Estimates, from a fitted model

-- ML-estimated E_g of Cu0.5Ge0.9Sn0.1Pb1.75S4 is 1.44 electron-volts

Input parameters for La0.98Mn0.7Fe0.3O3: ML-estimated band gap = 0.93 eV

# ML-estimated fundamental gap of Al3B4HoTe12: 1.11 eV

At room temperature the ML-estimated band gap of AsGeLi is approximately 0.73 eV.